According to ML-r2SCAN, Mn3Si8Mo3 [P-4b2] has an interband ε2 (2 eV) of 20.
At the ML-r2SCAN level, TiMo [Cmmm] shows an interband ε2 (2 eV) of 23.
According to ML-r2SCAN, Al5Pd2Ba [Immm] has an interband ε2 (2 eV) of 16.
According to ML-r2SCAN, BaZnScY2 [C2/m] has an interband ε2 (2 eV) of 16.